Estimated by a model fitted to DFT

We ran ML-HSE06 on a complex of a boron-for-aluminum substitution and a strontium-for-aluminum substitution in aluminum nitride (AlN) and found that its binding energy (positive if they attract) (Fermi level at mid-gap) is 0.62 eV.

When a complex of a cadmium-for-indium substitution and a titanium-for-indium substitution in c-indium(III) oxide is calculated with estimated HSE06, the binding energy (positive if they attract) (Cd_In(+1) + Ti_In(+1) → Cd_In–Ti_In(+2)) is -0.05 eV.